These calculated values have been blurred a little, so none is exact

{"formula": "HfO2", "sg": "Pca21", "case": "nearest-neighbor pair of substitutional tantalum on the hafnium sublattice and a Sr_Hf substitution", "xc": "approximate HSE06", "remark": "some electrons of Sr_Hf–Ta_Hf(-4) may be the host's own", "binding energy of the complex formed via Sr_Hf(-2) + Ta_Hf(-2) → Sr_Hf–Ta_Hf(-4) [eV]": 0.17}